Estimated by a model fitted to DFT

Fd-3m LaPt2(111) on Fm-3m Pt(100)
functional: surrogate r2SCAN+rVV10
ideal work of separation (W_sep): 4.36 J/m2

Pmmn TaNi3(100) on Cmcm YGe(010)
functional: surrogate r2SCAN+rVV10
ideal work of separation (W_sep): 3.3 J/m2

Pd7Se2 (001)/YMg (110)
functional: surrogate r2SCAN+rVV10
ideal work of separation (W_sep): 3.65 J/m2

Cu (100)/Re (0001)
functional: surrogate r2SCAN+rVV10
ideal work of separation (W_sep): 3.95 J/m2

hexagonal Co (0001)/Nb21S8 (100)
functional: surrogate r2SCAN+rVV10
ideal work of separation (W_sep): 3.64 J/m2

PaIr3 (100)/YB6 (110)
functional: surrogate r2SCAN+rVV10
ideal work of separation (W_sep): 4.87 J/m2

R-3m Bi2Te3(0001) on Fm-3m SrO(100)
functional: surrogate r2SCAN+rVV10
ideal work of separation (W_sep): 0.36 J/m2

Pm-3m TbMg(110) on Imma Ca3GeO(121)
functional: surrogate r2SCAN+rVV10
remark: this method failed a lab check: work of separation
ideal work of separation (W_sep): 1.04 J/m2

Pb (111) on tungsten carbide-type MoC (10−11)
functional: surrogate r2SCAN+rVV10
remark: this method has passed no lab check, and failed one on pairs that react
separation work: 1.84 J/m2

RuB2 (001)/ThSe (100)
functional: surrogate r2SCAN+rVV10
ideal work of separation (W_sep): 2.51 J/m2

YNi2 (110)/ZrB12 (100)
functional: surrogate r2SCAN+rVV10
ideal work of separation (W_sep): 4.13 J/m2

Tc (0001)/SrSb2O6 (11-20)
functional: surrogate r2SCAN+rVV10
remark: this method failed a lab check: work of separation
ideal work of separation (W_sep): 2.81 J/m2

NdB6 (111)/YNi2 (111)
functional: surrogate r2SCAN+rVV10
ideal work of separation (W_sep): 2.73 J/m2

Pm-3n Nb3Au(100) on Pm-3m HfRu(100)
functional: surrogate r2SCAN+rVV10
ideal work of separation (W_sep): 5.01 J/m2

Ti2C (111)/β-MoTe2 (001)
functional: surrogate r2SCAN+rVV10
ideal work of separation (W_sep): 2.45 J/m2

LuIr2 (110)/Sc2S3 (001)
functional: surrogate r2SCAN+rVV10
remark: this method failed a lab check: work of separation
ideal work of separation (W_sep): 2.03 J/m2